Machine-learning estimates, not calculations

With estimated r²SCAN+rVV10, we obtain for the tetragonal Ta2B(001)/cubic Co3O4(100) interface (remark: this method failed a lab check: work of separation) an interface separation energy of 5.6 J/m2.
Calculations on Pm-3m CoAl(110) on R-3m SrUO4(01-12) with estimated r²SCAN+rVV10 (remark: this method failed a lab check: work of separation) yield an interface separation energy of 1.4 J/m2.
With estimated r²SCAN+rVV10, we obtain for Pm-3m Sc3InN(100) on Fm-3m TiC(100) an interface separation energy of 3.8 J/m2.
Calculations on the trigonal Ti6O(10-10)/tetragonal TiAl3(101) interface with estimated r²SCAN+rVV10 yield an interface separation energy of 3.6 J/m2.